Task: estimate the ML-PBEsol result for a (001)-oriented surface of DyB2N2 (P4/mbm, #127).
Answer: work function 3.20 eV

Q: What does ML-r2SCAN give for RbAc3Pt8 (R3m, #160)?
A: The plasma frequency is 3.31 eV.

Task: estimate the ML-r2SCAN result for Lu2Ir3Si (I-42d, #122).
Answer: plasma frequency 2.85 eV

Q: What does ML-r2SCAN+rVV10 give for Y4SnTe4 (C2, #5) (remark: without LO-TO splitting)?
A: The top optical phonon is 180 cm-1.

Task: estimate the ML-r2SCAN result for Ga as a dilute alloying solute in titanium (P63/mmc, #194).
Answer: heat of solution from its element -1.15 eV

Task: estimate the ML-r2SCAN+rVV10 result for P2/c gadolinium tantalate (010)/P63/mmc PtSn(10-11), lattice match 4 (remark: this method failed a lab check).
Answer: work of separation 0.89 J/m²

Task: estimate the ML-HSE06 result for HgZnTe2 (I-42d, #122).
Answer: electronic permittivity 9.2

Task: estimate the ML-r2SCAN result for the Li_S + S_Li antisite pair in LiYS2 (R-3m, #166) (charge: 0).
Answer: energy to exchange two nearby atoms 4.34 eV

Q: What does ML-HSE06 give for a Ru_{Cu} center in LaCuTe2 (P2/m, #10) (remark: further charges may be stable)?
A: The transition level above valence band (0/-1) is 0.83 eV.

Q: What does ML-r2SCAN+rVV10 give for a (100)-oriented surface of Ca3NCl3 (I4132, #214)?
A: The surface energy is 0.50 J/m2.

Task: estimate the ML-HSE06 result for BaCaAg2As2 (P2, #3).
Answer: electronic permittivity 12.0

Task: estimate the ML model of an optimally tuned hybrid with spin-orbit coupling result for BaTi2IrC3N3 (P4/mmm, #123).
Answer: predicted band gap 0.77 eV

Task: estimate the ML-r2SCAN result for an Au3Cu/germanium(111) stack.
Answer: interface energy 0.48 J/m²

Task: estimate the ML-r2SCAN with HSE06 band edges result for Ga on Ca's site in Ag2CaSnS4 (I-42m) (remark: further charges may be stable).
Answer: transition level above valence band (+1/0) 1.09 eV

Q: What does ML-DD-RSH-CAM give for a Si_{Sc} center in InSc3N4 (Cm, #8) (remark: further charges may be stable)?
A: The transition level above valence band (+1/0) is 2.99 eV.

Q: What does ML-r2SCAN give for Sr7AgRu8O38 (P-1, #2)?
A: The electronic permittivity is 4.82.